A fitted model's guesses.

[ML-DFT-r2SCAN] Tl-doped Cu at 550 K: grain boundary segregation free energy = -0.75 eV
[ML-DFT-r2SCAN] P-doped Rh at 500 K: grain boundary segregation free energy = -1.50 eV
[ML-DFT-r2SCAN] Pd-doped Co at 550 K: grain boundary segregation free energy = -0.31 eV
[ML-DFT-r2SCAN] P-doped Ti at 550 K: grain boundary segregation free energy = -0.68 eV
[ML-DFT-r2SCAN] O-doped Ta at 450 K: grain boundary segregation free energy = -1.41 eV
[ML-DFT-r2SCAN] C-doped Ni at 800 K: grain boundary segregation free energy = -0.80 eV
[ML-DFT-r2SCAN] Sr-doped Cu at 850 K: grain boundary segregation free energy = -1.93 eV
[ML-DFT-r2SCAN] Co-doped Ru at 600 K: grain boundary segregation free energy = -0.33 eV
[ML-DFT-r2SCAN] Tl in Pt at 650 K: grain boundary segregation free energy = -0.44 eV
[ML-DFT-r2SCAN] Zn-doped Ni at 600 K: grain boundary segregation free energy = -0.17 eV
[ML-DFT-r2SCAN] Ti-doped Ta at 600 K: grain boundary segregation free energy = -0.41 eV
[ML-DFT-r2SCAN] Mn-doped Cu at 700 K: grain boundary segregation free energy = -0.23 eV